Surrogate-model predictions

{"formula": "hexagonal Hf5Si3(10-10) grown on rhombohedral Y2C(10-14)", "xc": "estimated r2SCAN+rVV10", "W_sep [J m-2]": 2.42}
{"formula": "cubic Na2S(110) grown on anti-Ruddlesden–Popper Ca4Bi2O(001)", "xc": "estimated r2SCAN+rVV10", "W_sep [J m-2]": 0.48}
{"formula": "rhombohedral Ti5Al2C3(0001) grown on zircon-type TaBO4(100)", "xc": "estimated r2SCAN+rVV10", "remark": "this method failed a lab check: work of separation", "W_sep [J m-2]": 3.3}
{"formula": "B2 VTc(111) grown on rhombohedral B(10-11)", "xc": "estimated r2SCAN+rVV10", "remark": "this method failed a lab check: work of separation", "W_sep [J m-2]": 4.45}
{"formula": "Pd(001) bonded to Mo-ended A15-structured Mo3Si(110)", "xc": "estimated r2SCAN+rVV10", "remark": "this method has passed no lab check, and failed one on pairs that react", "W_sep [J m-2]": 4.7}
{"formula": "rock-salt NdTe(100) grown on rock-salt KI(100)", "xc": "estimated r2SCAN+rVV10", "remark": "this method failed a lab check: work of separation", "W_sep [J m-2]": 0.24}
{"formula": "Ca(001) on Al-ended LiAlO2(101) (γ-LiAlO2 structure)", "xc": "estimated r2SCAN+rVV10", "remark": "this method failed a lab check: a work of adhesion's change between two substrates", "W_sep [J m-2]": 1.92}
{"formula": "Be(0001) bonded to rhombohedral perovskite-structured LaAlO3(10−10)", "xc": "estimated r2SCAN+rVV10", "remark": "this method failed a lab check: a work of adhesion's change between two substrates", "W_sep [J m-2]": 1.08}
{"formula": "trigonal CaI2(0001) grown on α-Li3N(10-10)", "xc": "estimated r2SCAN+rVV10", "W_sep [J m-2]": 0.23}
{"formula": "orthorhombic BaH2(100) grown on cubic AlAs(100)", "xc": "estimated r2SCAN+rVV10", "W_sep [J m-2]": 1.52}
{"formula": "TiSi2(001) (Fddd) grown on rhombohedral Sr3P2O8(0001)", "xc": "estimated r2SCAN+rVV10", "remark": "this method failed a lab check: work of separation", "W_sep [J m-2]": 0.62}
{"formula": "cubic HoTl(100) grown on rhombohedral LaCuO3(01-12)", "xc": "estimated r2SCAN+rVV10", "W_sep [J m-2]": 6.57}
{"formula": "CsCl-type TmTl(100) grown on orthorhombic SiS2(110)", "xc": "estimated r2SCAN+rVV10", "remark": "this method failed a lab check: work of separation", "W_sep [J m-2]": 2.03}
{"formula": "hexagonal WC(10-10) grown on rhombohedral RbTbSe2(0001)", "xc": "estimated r2SCAN+rVV10", "remark": "this method failed a lab check: work of separation", "W_sep [J m-2]": 0.45}
{"formula": "cubic RuAl(100) grown on L10 MnPt(001)", "xc": "estimated r2SCAN+rVV10", "W_sep [J m-2]": 5.52}
{"formula": "orthorhombic CaAg(010) grown on C15 LuIr2(111)", "xc": "estimated r2SCAN+rVV10", "W_sep [J m-2]": 2.86}